Estimates, from a fitted model

# ML-estimated Young's modulus E [GPa]; ML-estimated thermal conductivity κ [W m⁻¹ K⁻¹]; ML-estimated melting point [kelvin]; ML-estimated characteristic Debye temperature [kelvins]; ML-estimated mean atomic volume [Å³]
LiFeP0.85As0.15 | 109 6.3 1356 411 13.7
MnNb3 | 171 27.2 1956 348 16.5
monoclinic KPMoO6 (No. 14) | 64 2.36 1047 357 14.3
ZnZrNi2Sb2 | 128 3.04 1375 310 18.3
Pt0.8Rh0.2 | 200 54 1820 258 14.8
Nb0.66V0.34 | 102 23.1 2210 291 16.7
cubic Ta0.96Pt0.04C0.994 (No. 225) | 483 38.1 3776 564 11.0
Cs9O20Tb2V5 | 49.7 1.20 1513 242 20
Er0.667Yb0.667Lu0.4002Gd0.2668Si2O7 | 183 3.91 2133 474 12.7
MoC4 | 593 77 2595 1009 8.4
Ti6V4O7N3 | 278 6.0 2301 610 10.2
YB5.71Si0.15 | 203 37.1 2581 715 9.9
HfZrTiNbCrC5 | 420 12.5 2816 643 11.2
ErGd2ClO4 | 118 2.81 2292 324 16.6
LiSrH12Te4 | 20.0 1.54 543 191 16.9
Ti0.6Zr0.4B2 | 551 101 3378 1062 9.2
tetragonal Zr2Pt (No. 140) | 91 9.1 1838 200 20
SnK3 | 12.9 0.86 803 160 44
Gd0.75Sc0.25As | 124 3.23 2266 300 24
NbO0.0588N0.9212 | 391 38.1 2648 447 10.7
LaHo2TaO7 | 203 1.06 2476 423 13.7
Ca0.82Sr0.18Co1.88As2 | 107 13.8 1381 271 17.1
Sm1.92Bi0.08Ir2O7 | 193 3.29 1902 389 12.4
Fe0.85Ni0.15 | 181 68 1574 426 11.9
Ta2Ti2Nb3N3 | 307 26.2 2361 425 13.3
VGe2 | 252 10.2 1442 492 14.9
Zr0.97Tb0.03N0.935 | 381 59 3308 563 12.2
Sm2Cr2C3 | 168 6.1 1938 386 13.9
Cu6Ni16Ge7 | 172 29.7 1214 358 11.8
Nb3.95Ge9.05 (R-3m) | 281 15.5 1698 468 16.4
Cr0.59W0.41 | 345 74 2479 468 13.4
tetragonal HoIO4 (No. 141) | 91 1.91 1418 288 14.8